Estimates from a network trained on simulations:

Sr₄NbTlCr₂O₁₄ (#2); ML-r²SCAN; modulus of elasticity in shear: 27.4 GPa